| Crystal | Symmetry | Case | Functional | Remark | Result |
|---|---|---|---|---|---|
| amorphous Sb79Y21 oxide | - | - | ML-DFT (r2SCAN) | a learned potential made the glass | formation energy E_f -2.11 eV atom⁻¹ |
| orthorhombic MoBe | Cmcm, No. 63 | - | ML-DFT (r2SCAN) | - | Drude plasma frequency 2.98 eV |
| melt-quenched amorphous B0.84Zr0.16O1.249N0.22 | - | - | ML-r2SCAN+rVV10 | a learned potential made the glass | ΔE_f -2.44 eV atom⁻¹ |
| rock-salt NdSb(100) contact to cubic BaO(100) | - | - | ML-r2SCAN+rVV10 with HSE06 band edges | this method failed a lab check; 4f levels left out | n-type SBH 0.44 eV |
| tetragonal TlHfO(AsO4) | P41, No. 76 | (100)-oriented surface | ML-r2SCAN+rVV10 | - | surface formation energy 0.91 J/m^2 |
| crystalline Mo3TaC4/HfSiO4, interfacial oxygen 7 nm⁻² | - | - | ML-DFT (r2SCAN) | a learned potential made the glass; this method failed a lab check | gate electrode EWF 4.73 eV |
| tetragonal Zr5MnNi2O7 | I41/amd, No. 141 | - | ML-DFT (r2SCAN) | - | estimated E_g 0.00 eV |
| monoclinic Cs3HS2F8 | C2/m, No. 12 | - | ML-hybrid DFT (HSE06) | - | high-frequency dielectric constant ε_∞ 2.19 |